Estimated by a model fitted to DFT

Calculations on the first-neighbour pair formed by W at a site normally held by La and the P-on-La substitution in rhombohedral perovskite LaAlO3 with surrogate HSE06 yield a binding energy of the pair in charge state -2 of 1.35 eV.
With ML-predicted HSE06, we obtain for substitutional B on the Si site and Ga on the Si sublattice side by side in diamond cubic Si a binding energy of the complex formed via B_Si(-1) + Ga_Si(-1) + h⁺ → B_Si–Ga_Si(-1) of -0.02 eV.
With ML-predicted HSE06, we obtain for a nearest-neighbor pair of Zn on the In site and an Ag atom occupying an In site in bixbyite In2O3 a pair binding energy (Ag_In(-1) + Zn_In(-1) → Ag_In–Zn_In(-2)) of -0.01 eV.
With estimated HSE06, we obtain for B on In's site next to Si on In's site in cubic InP [F-43m] a charge-neutral pair binding energy of -0.09 eV.
Calculations on B at a site normally held by La directly beside W occupying one La site in hexagonal La2O3 with estimated HSE06 yield a charge-conserving binding energy for B_La(+2) + W_La(+3) → B_La–W_La(+5) of 0.08 eV.
With ML-HSE06, we obtain for Hf on W's site next to O on S's site in 2H-WS2 [P63/mmc] a binding energy of the -2 complex of 0.45 eV.
Calculations on an extra, interstitial Co atom beside a missing Ga atom in wurtzite GaN with estimated HSE06 yield a stabilization energy of the pair in v_Ga(0) + Co_i(+2) → v_Ga–Co_i(+2) of 3.29 eV.
With surrogate HSE06, we obtain for a K interstitial beside substitutional F on the O sublattice in polar orthorhombic HfO2 a E_B (neutral) of 1.01 eV.
Calculations on the Fe_Ga-Ti_Ga pair in zinc-blende GaP with ML-HSE06 yield a neutral-state association energy of 0.63 eV.
With ML-estimated HSE06, we obtain for the Si_Ga substitutional defect immediately neighbouring substitutional Lu on the Ga site in zinc-blende GaAs a binding energy (attraction positive) for Lu_Ga(0) + Si_Ga(+1) → Lu_Ga–Si_Ga(+1) of 0.06 eV.
With ML-predicted HSE06, we obtain for the nearest-neighbour configuration of the H interstitial and the C_O substitutional defect in θ-Al2O3 a binding energy of the 0 complex of 2.3 eV.
Calculations on a single Ni interstitial directly beside the Cu-on-Si substitution in hafnon (HfSiO4) with ML-HSE06 yield a complex binding energy for total charge +3 of 1.35 eV.
Calculations on Ge on Zr's site next to W on Hf's site in Hf0.5Zr0.5O2 in hafnia's polar orthorhombic form, with Hf and Zr in alternate (001) planes with surrogate HSE06 yield a binding energy of the complex formed via Ge_Zr(-2) + W_Hf(-4) → Ge_Zr–W_Hf(-6) of -0.66 eV.
With ML-predicted HSE06, we obtain for oxygen in place of one zinc atom paired with a lithium interstitial in wurtzite ZnO [P63mc] an association energy for O_Zn(+1) + Li_i(+1) → O_Zn–Li_i(+2) of 0.34 eV.
Calculations on a Ca_Zr substitution next to a Se atom occupying an O site in monoclinic ZrO2 with ML-predicted HSE06 yield an association energy for Ca_Zr(0) + Se_O(+2) → Ca_Zr–Se_O(+2) of 2.02 eV.
Calculations on a complex of a Ga_B substitution and an extra, interstitial C atom in cubic BAs [F-43m] with estimated HSE06 yield a binding energy in the neutral charge state of 0.23 eV.
With ML-predicted HSE06, we obtain for interstitial Si beside As substituting for Si in 4H-SiC a fixed-charge binding energy for As_Si(+1) + Si_i(-2) → As_Si–Si_i(-1) of 1.33 eV.
With ML-HSE06, we obtain for a Ti_Al substitution beside Fe substituting for Al in wurtzite AlN [P63mc] a complex binding energy, Fe_Al(-1) + Ti_Al(+1) → Fe_Al–Ti_Al(0) of 0.85 eV.
With ML-predicted HSE06, we obtain for an empty In lattice site adjacent to the Sr_In substitutional defect in CuAu-I ordered InGaAs2 (an ordered alloy) a binding energy evaluated at the conduction band's bottom of 0.01 eV.
With ML-HSE06, we obtain for Ca on Ga's site next to Ta on Ga's site in beta-Ga2O3 [C2/m] an association energy for Ca_Ga(0) + Ta_Ga(+2) → Ca_Ga–Ta_Ga(+2) of 0.47 eV.
Calculations on one Ga atom in place of a host W atom in the first coordination shell of a vacancy left by a missing Se atom in bulk 2H-WSe2 with ML-estimated HSE06 yield a binding energy for Ga_W(0) + v_Se(0) → Ga_W–v_Se(0) of 1.02 eV.
With estimated HSE06, we obtain for a complex of Cl in place of one O atom and a N atom occupying an O site in cuprite Cu2O a binding energy (positive if they attract) (between neutral defects) of 1.26 eV.
With surrogate HSE06, we obtain for a complex of P substituting for Ti and interstitial Cu in anatase TiO2 a binding energy (positive if they attract) (P_Ti(+1) + Cu_i(+1) → P_Ti–Cu_i(+2)) of 0.35 eV.
Calculations on Mo on Sr's site next to Na on Ti's site in antiferrodistortive SrTiO3 with ML-predicted HSE06 yield a binding energy at E_F = mid-gap of 0.75 eV.
Calculations on a complex of Nb replacing a Ga atom and a Si atom occupying an In site in crystalline InGaZnO4, with Ga and Zn ordered in rows with estimated HSE06 yield an energy released by the reaction Nb_Ga(+2) + Si_In(+1) → Nb_Ga–Si_In(+3) of -0.28 eV.
With ML-HSE06, we obtain for a nearest-neighbor pair of a H interstitial and Lu substituting for Mg in rock-salt MgO a binding energy at E_F = the conduction band's bottom of 1.01 eV.
Calculations on a nearest-neighbor pair of Na at a Zn site and Hf replacing a Zn atom in zinc-blende ZnS [F-43m] with ML-estimated HSE06 yield a E_B (neutral) of 3.14 eV.
Calculations on a nearest-neighbor pair of an O atom at an interstitial site and Mo substituting for Si in orthorhombic Si2N2O with surrogate HSE06 yield a binding energy (positive if they attract) (Mo_Si(+2) + O_i(0) → Mo_Si–O_i(+2)) of 0.42 eV.
With ML-estimated HSE06, we obtain for the O_F substitutional defect in the first coordination shell of In at a site normally held by Ca in fluorite CaF2 a binding energy associated with In_Ca(+1) + O_F(+1) → In_Ca–O_F(+2) of -0.31 eV.
Calculations on an extra Cl atom between lattice sites next to a single La atom replacing Sc in bixbyite Sc2O3 with ML-estimated HSE06 yield a binding energy for all-neutral constituents of 0.38 eV.
Calculations on the H_Ge-O_Ge complex in zinc-blende SiGe (an ordered alloy) with ML-predicted HSE06 yield a complex binding energy for total charge +1 of 1.15 eV.
With estimated HSE06, we obtain for a Se atom occupying a C site beside S on the C site in diamond (C) a binding energy (positive if they attract) (S_C(-1) + Se_C(0) → S_C–Se_C(-1)) of 3.16 eV.